crystal & theory & remark & result \\
\hline
junction between ZnSeTe (Te content 50%) and InGaP (In content 56.25%), (001) orientation, at the in-plane lattice constant of InP & ML-HSE06 + SOC & this method failed a lab check & VBO (ZnSe₀.₅Te₀.₅ − In₀.₅₆₂₅Ga₀.₄₃₇₅P) -0.05 eV \\
InAs/In0.625Ga0.375As0.4375Sb0.5625 on InP(001) & ML-HSE06 + SOC & this method failed a lab check & VBO (InAs − In₀.₆₂₅Ga₀.₃₇₅As₀.₄₃₇₅Sb₀.₅₆₂₅) -0.54 eV \\
junction between CdS and GaPSb (Sb content 37.5%), (001) orientation, at the in-plane lattice constant of ZnS₀.₈₁₂₅Te₀.₁₈₇₅ & ML-HSE06 + SOC & this method failed a lab check & VBO (CdS − GaP₀.₆₂₅Sb₀.₃₇₅) -1.68 eV \\
junction between Al₀.₉₃₇₅Ga₀.₀₆₂₅As₀.₈₇₅P₀.₁₂₅ and AlAsP (P content 37.5%), (001) orientation, at the in-plane lattice constant of GaP & ML-HSE06 + SOC & this method failed a lab check & VBO (Al₀.₉₃₇₅Ga₀.₀₆₂₅As₀.₈₇₅P₀.₁₂₅ − AlAs₀.₆₂₅P₀.₃₇₅) 0.20 eV \\
junction between In₀.₂₅Al₀.₆₂₅Ga₀.₁₂₅As and GaAsSb (Sb content 25%), (001) orientation, at the in-plane lattice constant of GaP & ML-HSE06 + SOC & this method failed a lab check & VBO (In₀.₂₅Al₀.₆₂₅Ga₀.₁₂₅As − GaAs₀.₇₅Sb₀.₂₅) -0.68 eV \\
junction between SiGe (Ge content 71.875%) and Ge, (001) orientation, at the in-plane lattice constant of AlAs₀.₆₂₅P₀.₃₇₅ & ML-HSE06 + SOC & this method failed a lab check & VBO (Si₀.₂₈₁₂₅Ge₀.₇₁₈₇₅ − Ge) -0.30 eV \\
Zn0.5625Mg0.4375S0.8125Se0.1875/ZnSe on GaAs(110) & ML-HSE06 + SOC & this method failed a lab check & VBO (Zn₀.₅₆₂₅Mg₀.₄₃₇₅S₀.₈₁₂₅Se₀.₁₈₇₅ − ZnSe) -0.78 eV \\
GaSb/In0.6875Al0.3125As0.4375Sb0.5625 on InP(110) & ML-HSE06 + SOC & this method failed a lab check & VBO (GaSb − In₀.₆₈₇₅Al₀.₃₁₂₅As₀.₄₃₇₅Sb₀.₅₆₂₅) 0.29 eV \\
junction between Si₀.₁₂₅Ge₀.₇₈₁₂₅Sn₀.₀₉₃₇₅ and Ge, (110) orientation, at the in-plane lattice constant of Zn₀.₀₆₂₅Cd₀.₉₃₇₅S & ML-HSE06 + SOC & this method failed a lab check & VBO (Si₀.₁₂₅Ge₀.₇₈₁₂₅Sn₀.₀₉₃₇₅ − Ge) -0.06 eV \\
junction between Mg₀.₃₁₂₅Cd₀.₀₆₂₅Zn₀.₆₂₅O and AlGaN (Al content 12.5%), (0001) orientation, at the in-plane lattice constant of ZnO & ML-HSE06 + SOC & this method failed a lab check & VBO (Mg₀.₃₁₂₅Cd₀.₀₆₂₅Zn₀.₆₂₅O − Al₀.₁₂₅Ga₀.₈₇₅N) -0.15 eV \\
In0.0625Al0.125Ga0.8125As0.875Sb0.125/GaP0.6875Sb0.3125 on GaAs(001) & ML-HSE06 + SOC & this method failed a lab check & VBO (In₀.₀₆₂₅Al₀.₁₂₅Ga₀.₈₁₂₅As₀.₈₇₅Sb₀.₁₂₅ − GaP₀.₆₈₇₅Sb₀.₃₁₂₅) 0.00 eV \\
junction between AlGaAs (Al content 87.5%) and ZnCdSe (Zn content 93.75%), (001) orientation, at the in-plane lattice constant of GaAs & ML-HSE06 + SOC & this method failed a lab check & VBO (Al₀.₈₇₅Ga₀.₁₂₅As − Zn₀.₉₃₇₅Cd₀.₀₆₂₅Se) 0.49 eV \\
junction between InAsP (P content 25%) and In₀.₃₇₅Al₀.₆₂₅As₀.₃₇₅Sb₀.₆₂₅, (110) orientation, at the in-plane lattice constant of GaSb & ML-HSE06 + SOC & this method failed a lab check & VBO (InAs₀.₇₅P₀.₂₅ − In₀.₃₇₅Al₀.₆₂₅As₀.₃₇₅Sb₀.₆₂₅) -0.26 eV \\
junction between Hg₀.₆₈₇₅Zn₀.₃₁₂₅S₀.₃₇₅Te₀.₆₂₅ and AlAs, (001) orientation, at the in-plane lattice constant of InP & ML-HSE06 + SOC & this method failed a lab check & VBO (Hg₀.₆₈₇₅Zn₀.₃₁₂₅S₀.₃₇₅Te₀.₆₂₅ − AlAs) 0.53 eV \\
Si0.4375Ge0.5625/Ge0.96875Sn0.03125 on GaAs(001) & ML-HSE06 + SOC & this method failed a lab check & VBO (Si₀.₄₃₇₅Ge₀.₅₆₂₅ − Ge₀.₉₆₈₇₅Sn₀.₀₃₁₂₅) -0.39 eV \\
junction between In₀.₃₁₂₅Al₀.₆₈₇₅As₀.₃₇₅P₀.₆₂₅ and Al₀.₈₁₂₅Ga₀.₁₈₇₅As₀.₈₁₂₅P₀.₁₈₇₅, (001) orientation, at the in-plane lattice constant of In₀.₆₂₅Al₀.₃₇₅As & ML-HSE06 + SOC & this method failed a lab check & VBO (In₀.₃₁₂₅Al₀.₆₈₇₅As₀.₃₇₅P₀.₆₂₅ − Al₀.₈₁₂₅Ga₀.₁₈₇₅As₀.₈₁₂₅P₀.₁₈₇₅) -0.13 eV \\
junction between In₀.₀₆₂₅Ga₀.₉₃₇₅As₀.₆₈₇₅Sb₀.₃₁₂₅ and ZnSe, (110) orientation, at the in-plane lattice constant of GaAs & ML-HSE06 + SOC & this method failed a lab check & VBO (In₀.₀₆₂₅Ga₀.₉₃₇₅As₀.₆₈₇₅Sb₀.₃₁₂₅ − ZnSe) 1.50 eV \\
Al0.0625Ga0.9375As/AlP0.8125Sb0.1875 on Al0.375Ga0.625P(001) & ML-HSE06 + SOC & this method failed a lab check & VBO (Al₀.₀₆₂₅Ga₀.₉₃₇₅As − AlP₀.₈₁₂₅Sb₀.₁₈₇₅) 0.48 eV \\
junction between ZnO and AlGaN (Al content 31.25%), (0001) orientation, at the in-plane lattice constant of GaN & ML-HSE06 + SOC & this method failed a lab check & VBO (ZnO − Al₀.₃₁₂₅Ga₀.₆₈₇₅N) 0.31 eV \\
junction between ZnCdSe (Zn content 25%) and In₀.₄₃₇₅Al₀.₀₆₂₅Ga₀.₅As, (001) orientation, at the in-plane lattice constant of InP & ML-HSE06 + SOC & this method failed a lab check & VBO (Zn₀.₂₅Cd₀.₇₅Se − In₀.₄₃₇₅Al₀.₀₆₂₅Ga₀.₅As) -0.76 eV \\
junction between InGaAs (In content 31.25%) and InAlSb (In content 6.25%), (001) orientation, at the in-plane lattice constant of InAs & ML-HSE06 + SOC & this method failed a lab check & VBO (In₀.₃₁₂₅Ga₀.₆₈₇₅As − In₀.₀₆₂₅Al₀.₉₃₇₅Sb) -0.03 eV \\
junction between InGaAs (In content 93.75%) and AlAsSb (Sb content 25%), (001) orientation, at the in-plane lattice constant of In₀.₉₃₇₅Ga₀.₀₆₂₅P & ML-HSE06 + SOC & this method failed a lab check & VBO (In₀.₉₃₇₅Ga₀.₀₆₂₅As − AlAs₀.₇₅Sb₀.₂₅) 0.32 eV \\
junction between AlAs and In₀.₁₂₅Al₀.₇₅Ga₀.₁₂₅As₀.₄₃₇₅Sb₀.₅₆₂₅, (001) orientation, at the in-plane lattice constant of InP & ML-HSE06 + SOC & this method failed a lab check & VBO (AlAs − In₀.₁₂₅Al₀.₇₅Ga₀.₁₂₅As₀.₄₃₇₅Sb₀.₅₆₂₅) -0.61 eV \\
junction between AlGaAs (Al content 81.25%) and Al₀.₃₁₂₅Ga₀.₆₈₇₅As₀.₈₁₂₅P₀.₁₈₇₅, (110) orientation, at the in-plane lattice constant of Ge & ML-HSE06 + SOC & this method failed a lab check & VBO (Al₀.₈₁₂₅Ga₀.₁₈₇₅As − Al₀.₃₁₂₅Ga₀.₆₈₇₅As₀.₈₁₂₅P₀.₁₈₇₅) -0.22 eV \\